# ML estimates for real and hypothetical materials

With ML-r²SCAN+rVV10, we obtain for PbPr2Na2Br6Cl2 (space group P2, no. 3) a m$_{h}$* (DOS) of 3.26 m0.
Calculations on trigonal Pt$_{3}$SiO$_{8}$ (space group P3$_{2}$21, #154) with ML-DFT-r2SCAN yield a m$_{h}$* (DOS) of 10.8 m0.
Calculations on orthorhombic Tl$_{2}$Ba$_{5}$S$_{8}$ (space group Cmce, #64) with ML-r²SCAN+rVV10 yield a m$_{h}$* (DOS) of 3.08 m0.
Calculations on rhombohedral Nb$_{2}$O$_{11}$Se$_{2}$ (space group R-3m, #166) with ML-r²SCAN+rVV10 yield a m$_{h}$* (DOS) of 10.5 m0.